Predictions of a model fitted to DFT for possibly hypothetical materials:

ML-r2SCAN gives orthorhombic AlIn5Sc6 (space group Cmmm) a shear modulus of 41.7 GPa.
ML-r2SCAN predicts that monoclinic Sn3NbTi3Hf9 (space group P2) has a shear modulus of 51 GPa.
ML-r²SCAN+rVV10 predicts that monoclinic Ag2GeS3 (space group Cc) has a shear modulus of 13.5 GPa.
ML-r²SCAN+rVV10 gives tetragonal Ni6Sb3O2 (space group I4/mmm) a shear modulus of 30.0 GPa.
ML-r²SCAN+rVV10 predicts that orthorhombic CuAsSe (space group Pnma) has a shear modulus of 27.1 GPa.
ML-r²SCAN+rVV10 predicts that K12Sn4GeS13 (space group R3m) has a shear modulus of 12.2 GPa.
ML-r2SCAN predicts that triclinic C11H11NO5 (space group P-1) has a shear modulus of 6.1 GPa.
ML-r2SCAN gives ZrTa2NbRu2 (space group P1) a shear modulus of 87 GPa.
ML-r2SCAN gives hexagonal Fe3LaGe9 (space group P6_3/mmc) a shear modulus of 65 GPa.
ML-r2SCAN gives monoclinic TiWCrFe3Ge2Bi (space group Cm) a shear modulus of 66 GPa.
ML-PBEsol predicts that Pt2BiSb3 (space group R-3) has a shear modulus of 55 GPa.
ML-r2SCAN gives tetragonal Pt6Fe3V2Nb4Mn9 (space group I-42m) a shear modulus of 73 GPa.
ML-r²SCAN+U gives Sb4FeO8 (space group Pcca) a shear modulus of 27.9 GPa.
ML-LDA gives trigonal V2Ca2C (space group P-3m1) a shear modulus of 26.7 GPa.
ML-r2SCAN predicts that trigonal Th3ScP2O3As (space group P3m1) has a shear modulus of 67 GPa.
ML-r²SCAN+rVV10 predicts that rhombohedral Bi3Nb2Ba2 (space group R-3m) has a shear modulus of 14.0 GPa.
ML-r²SCAN+rVV10 gives rhombohedral GeSb2S4 (space group R-3m) a shear modulus of 24.9 GPa.
ML-r²SCAN+rVV10 predicts that La12Bi2Te6P3Au (space group Pm) has a shear modulus of 31.2 GPa.
ML-r2SCAN predicts that orthorhombic Si2In3Al (space group Fmm2) has a shear modulus of 22.3 GPa.
ML-r2SCAN gives Lu2Au3Al5 (space group Cmc21) a shear modulus of 56 GPa.
ML-r2SCAN gives monoclinic InCa2Si (space group P2_1/m) a shear modulus of 30.9 GPa.
ML-r²SCAN+rVV10 gives BeAl4Se2S4 (space group I-42m) a shear modulus of 29.1 GPa.
ML-r2SCAN gives BaLiZn2Ni5Ge4 (space group Cmcm) a shear modulus of 43.0 GPa.
ML-r2SCAN predicts that tetragonal In2Zn2Ba (space group I4/mmm) has a shear modulus of 27.5 GPa.